Approximate values from a learned model for materials that may not exist

We ran ML-DFT (r2SCAN) on a-Hf0.74Si0.15Ta0.11OxNy (N/(N+O) = 0.23) (remark: a learned potential made the glass) and found that its ε(0) is 18.9. We ran ML-r2SCAN with HSE06 band edges on the F_O defect in triclinic Mg2B2O5 (remark: further charges may be stable) and found that its (0/−) defect level above the top of the valence band is 5.01 eV. We ran ML-hybrid DFT (HSE06) on Fr2AlBi2F16 in P-31m and found that its estimated energy band gap is 2.47 eV. When the N_Se defect in Ag2In2TeSe3 in C2, #5 is calculated with ML-DD-RSH-CAM (remark: further charges may be stable), the (0/−) defect level above the top of the valence band is 0.18 eV.